Surrogate-model predictions

* hexagonal NbN(10-10) on PdGe(111): ML-r²SCAN+rVV10 work of separation 1.5 J/m²
* VTc(110) on LaN(100): ML-r²SCAN+rVV10 (remark: this method failed a lab check: work of separation) work of separation 2.1 J/m²
* CoGe2(110) on Co2Al9(101): ML-r²SCAN+rVV10 work of separation 3.3 J/m²
* BAsO4(100) on Ag2O(100): ML-r²SCAN+rVV10 work of separation 0.8 J/m²
* Tl(0001) on Ru(10-10): ML-r²SCAN+rVV10 work of separation 2.6 J/m²
* NaScO2(0001) on SrCN2(11-20): ML-r²SCAN+rVV10 work of separation 0.8 J/m²
* Li(110) on AlB2-type YSi2(11-20): ML-r²SCAN+rVV10 work of separation 1.5 J/m²
* LaInO3(001)–Ga(010) interface: ML-r²SCAN+rVV10 (remark: this method failed a lab check: a work of adhesion's change between two substrates) work of separation 1.4 J/m²
* Pnnm Zr2Se(110) on P4/mbm Ta3B2(111): ML-r²SCAN+rVV10 work of separation 3.8 J/m²
* Tm2O2S(0001) on hexagonal ZnS(0001)B: ML-r²SCAN+rVV10 work of separation 0.6 J/m²
* Ru(0001) on Ca(100): ML-r²SCAN+rVV10 work of separation 2.4 J/m²
* HfGeO4(001)–Co(0001) interface: ML-r²SCAN+rVV10 (remark: this method failed a lab check: a work of adhesion's change between two substrates) work of separation 1.2 J/m²
* RuAl(111) on MgPSe3(0001): ML-r²SCAN+rVV10 (remark: this method failed a lab check: work of separation) work of separation 2.5 J/m²
* P-3m1 MgI2(0001) on R-3m SrCeN2(10-14): ML-r²SCAN+rVV10 work of separation 0.4 J/m²
* YGe3(010) on ZrSiSe(001): ML-r²SCAN+rVV10 work of separation 1.4 J/m²
* Fm-3m Ni(111) on Pm-3m ScAl3(100): ML-r²SCAN+rVV10 work of separation 4.3 J/m²
* Ni3Se2(10-11) on monoclinic Ga2O3(100): ML-r²SCAN+rVV10 (remark: this method failed a lab check: work of separation) work of separation 0.6 J/m²
* Ti5Si3(10-10) on Nb3Te(100): ML-r²SCAN+rVV10 work of separation 3.9 J/m²
* Co2Si(101) on InP(111)B: ML-r²SCAN+rVV10 (remark: this method failed a lab check: work of separation) work of separation 3.1 J/m²
* cubic HfO2(111) on KAuO2(001): ML-r²SCAN+rVV10 work of separation 0.4 J/m²
* LiZn(100) on ZrS3(001): ML-r²SCAN+rVV10 (remark: this method failed a lab check: work of separation) work of separation 1.1 J/m²
* RbAgO(101) on K2Te(111): ML-r²SCAN+rVV10 work of separation 0.4 J/m²
* YGe(001) on ErSb(100): ML-r²SCAN+rVV10 work of separation 1.2 J/m²
* Pm-3m BaMoO3(111) on Im-3m Na(100): ML-r²SCAN+rVV10 work of separation 0.9 J/m²